Machine-learning estimates, not calculations

Q: What does surrogate r2SCAN+rVV10 give for LuMg (110) [Pm-3m]/Pd4S (100) [P-42_1c]?
A: The work of separation is 4.36 J/m².

Q: What does surrogate r2SCAN+rVV10 give for Be2C (111) [Fm-3m]/Rb2PtS2 (013) [Immm]?
A: The work of separation is 0.62 J/m².

Task: estimate the surrogate r2SCAN+rVV10 result for HfTe3 (001) [P2_1/m]/Nb2C (100) [Pnma].
Answer: work of separation 2.24 J/m²

Task: estimate the surrogate r2SCAN+rVV10 result for Ti3Al (0001) [P6_3/mmc]/Fe2O3 (0001) [R-3c] (remark: this method failed a lab check: work of separation).
Answer: work of separation 3.23 J/m²

Task: estimate the surrogate r2SCAN+rVV10 result for Nb5Si3 (100) [I4/mcm]/MoSi2 (001) [I4/mmm].
Answer: work of separation 3.96 J/m²

Task: estimate the surrogate r2SCAN+rVV10 result for Ag (100) [Fm-3m]/HfW2 (100) [Fd-3m].
Answer: work of separation 3.16 J/m²

Task: estimate the surrogate r2SCAN+rVV10 result for P4/mbm Mo3B2(201) on Fm-3m VN(100).
Answer: work of separation 2.38 J/m²

Q: What does surrogate r2SCAN+rVV10 give for I-42m Cu2HgSiTe4(110) on Pm-3m BaSnO3(110)?
A: The work of separation is 0.84 J/m².

Q: What does surrogate r2SCAN+rVV10 give for InTaO4 (−111) (wolframite structure) with a Tl (0001) overlayer (remark: this method failed a lab check: a work of adhesion's change between two substrates)?
A: The work of separation is 0.59 J/m².

Q: What does surrogate r2SCAN+rVV10 give for Cu3Sn (100) [Pmmn]/TmTl (110) [Pm-3m]?
A: The work of separation is 2.09 J/m².

Task: estimate the surrogate r2SCAN+rVV10 result for Pm-3m ScRh3(110) on R-3m PtTe(0001).
Answer: work of separation 2.25 J/m²

Q: What does surrogate r2SCAN+rVV10 give for P6/mmm AlB2(0001) on R-3m TlErS2(0001) (remark: this method failed a lab check: work of separation)?
A: The work of separation is 0.36 J/m².

Q: What does surrogate r2SCAN+rVV10 give for R3m NiS(10-11) on Fm-3m Co2MnSn(100)?
A: The work of separation is 3.11 J/m².

Q: What does surrogate r2SCAN+rVV10 give for Ir2Si (100) [Pnma]/NiSb2 (010) [Pnnm]?
A: The work of separation is 2.97 J/m².

Q: What does surrogate r2SCAN+rVV10 give for ZrPtGe (100) [Pnma]/ThGe (100) [Fm-3m]?
A: The work of separation is 2.53 J/m².

Task: estimate the surrogate r2SCAN+rVV10 result for Pm-3m LaZn(111) on P63/mmc Nb4AlC3(0001).
Answer: work of separation 2.95 J/m²

Task: estimate the surrogate r2SCAN+rVV10 result for Pm-3m Rb3AuO(110) on Fm-3m Li2Te(110).
Answer: work of separation 0.63 J/m²

Task: estimate the surrogate r2SCAN+rVV10 result for Rh (111) [Fm-3m]/Co2Si (001) [Pnma].
Answer: work of separation 4.75 J/m²

Q: What does surrogate r2SCAN+rVV10 give for VB (001) [Cmcm]/SrCaSi (001) [Pnma] (remark: this method failed a lab check: work of separation)?
A: The work of separation is 1.97 J/m².

Task: estimate the surrogate r2SCAN+rVV10 result for LuPd (100) [Pm-3m]/LaZn (100) [Pm-3m].
Answer: work of separation 2.63 J/m²

Q: What does surrogate r2SCAN+rVV10 give for Fm-3m Pd(100) on P63mc InN(10-10) (remark: this method failed a lab check: work of separation)?
A: The work of separation is 2.55 J/m².

Q: What does surrogate r2SCAN+rVV10 give for Mo (110) [Im-3m]/ZrMo2 (100) [Fd-3m]?
A: The work of separation is 5 J/m².

Q: What does surrogate r2SCAN+rVV10 give for NbIr (100) [P4/mmm]/Al (100) [Fm-3m]?
A: The work of separation is 5.11 J/m².

Task: estimate the surrogate r2SCAN+rVV10 result for KErTe2 (10-11) [R-3m]/HfO2 (10-1) [P2_1/c].
Answer: work of separation 0.88 J/m²